Machine-learning estimates, not calculations

## zinc-blende GaSb in F-43m, phosphorus replacing an antimony atom beside a hafnium atom occupying a gallium site
ML-predicted HSE06 results
binding energy for E_F pinned at the valence band's top: 0.12 eV

## diamond, interstitial C next to interstitial Li
surrogate HSE06 results
binding energy (positive if they attract) (Fermi level at mid-gap): 2.63 eV

## SiC in P63mc, Co migration by the vacancy mechanism, 4H, on C's site, paired with a vacancy of C, charge -1
estimated r2SCAN results
energy barrier for diffusion (excluding formation): 4.39 eV

## monoclinic HfO2 in P21/c, nearest-neighbor pair of a Co_i interstitial and substitutional nitrogen on the oxygen sublattice
ML-HSE06 results
binding energy of the +8 complex: -2.35 eV